About these data: all values are estimated by a machine-learned model of the named method and are neither calculated nor measured. Some random noise has been added.

The estimated r2SCAN+rVV10 result for the relaxed work of separation (cost per unit area of detaching the film, with the impurity on the more favourable face) of the W(110)/B-ended CuAl2-structured W2B(001) interface after the addition of a sheet density of 6.5e14 F atoms per cm² (remark: this method has passed no lab check, and failed one on pairs that react) is about 1.1 J/m².
Evaluating the relaxed work of separation (cost per unit area of detaching the film, with the impurity on the more favourable face) for Na(110)/Ti-ended Mn5Si3-structured Ti5Si3(10-11) with 4.9e14 F atoms per square centimetre between film and substrate (remark: not checked against measurements) with estimated DFT-r2SCAN gives about 0.85 J/m².
Applied to Ag(001) on Al-ended 211 MAX-structured Ti2AlC(0001) with N at a coverage of 0.91 ML between them (remark: not checked against measurements), estimated DFT-r2SCAN gives the work of separation (relaxed, with the impurity staying on whichever surface gives the lower energy) as 2.0 J/m².
For the Pt(111)/rutile-structured SnO2(110) junction incorporating Cr at 0.10 monolayer coverage (remark: not checked against measurements), we find the estimated DFT-r2SCAN separation energy per unit area (after relaxation, impurity kept on the side that minimizes the energy) to be 1.2 J/m².
Based on estimated r2SCAN+rVV10, the interfacial work of separation (both surfaces relaxed, impurity retained by the one that binds it more strongly) for the Ag(111)-on-orthorhombic perovskite-structured LaScO3(001) interface carrying 5.7 atoms/nm² of N (remark: this method failed a lab check: a work of adhesion's change between two substrates) is estimated at 1.0 J/m².
According to estimated r2SCAN+rVV10, the relaxed work of separation (impurity left on the energetically preferred surface) for an interface holding C impurities at 8.4e14 cm⁻² between RuAl(110) and fluorite-structured CaF2(110) (remark: this method failed a lab check: a work of adhesion's change between two substrates) equals about 0.48 J/m².
For reference, the estimated r2SCAN+rVV10 interfacial work of separation (both surfaces relaxed, impurity retained by the one that binds it more strongly) for a layer of Ru(0001) on a substrate of BaO-ended cubic perovskite-structured BaZrO3(001) with Cr at 8.5 atoms per nm² sandwiched between them (remark: this method failed a lab check: a work of adhesion's change between two substrates) is about 1.8 J/m².
For the interfacial work of separation (both surfaces relaxed, impurity retained by the one that binds it more strongly) of the RuAl(110)/Re-ended rhenium diboride-structured ReB2(0001) interface after the addition of S impurities at 4.9e14 cm⁻² (remark: this method has passed no lab check, and failed one on pairs that react), estimated r2SCAN+rVV10 yields 1.83 J/m².
Estimated work of separation (relaxed separated slabs minus the joined interface, per unit area, with the impurity on its preferred side) for the Pd(111)/C-ended tungsten carbide-structured WC(0001) interface with C at 12.5 atoms per nm² (remark: this method has passed no lab check, and failed one on pairs that react) (estimated r2SCAN+rVV10): about 3.2 J/m².
Our estimated r2SCAN+rVV10 estimate of the separation energy per unit area (after relaxation, impurity kept on the side that minimizes the energy) for the Rh(111)/monoclinic tungsten trioxide-structured WO3(010) interface after the addition of Mg at a dose of 8.1e14 cm^-2 (remark: this method failed a lab check: a work of adhesion's change between two substrates) is about 2.2 J/m².
System: a film of Sn(100) on CuAl2-structured Ni2B(101) with 5.0e14 S atoms per square centimetre at the interface (remark: this method has passed no lab check, and failed one on pairs that react); functional: estimated r2SCAN+rVV10; work of adhesion (energy per area to part the interface into relaxed surfaces, leaving the impurity where the energy is lower): 0.9 J/m².
The estimated r2SCAN+rVV10 relaxed work of separation (cost per unit area of detaching the film, with the impurity on the more favourable face) for a layer of NiAl(110) on a substrate of TaN(110) (rock salt type) with Mg at 1/3 monolayer coverage sandwiched between them (remark: this method has passed no lab check, and failed one on pairs that react) is 2.40 J/m².
Note that the estimated r2SCAN+rVV10 work of separation after relaxation for the Os(0001)/anti-CdI2-structured Ta2C(01-12) interface with Cl impurities at 1.3e15 cm⁻² (remark: this method has passed no lab check, and failed one on pairs that react) is about 1.3 J/m².
For Pt(111) bonded to rock salt-structured MgO(110) with Mn at 2/3 monolayer coverage in between (remark: not checked against measurements), the relaxed separation energy per unit area at the estimated DFT-r2SCAN level of theory is 2.5 J/m².
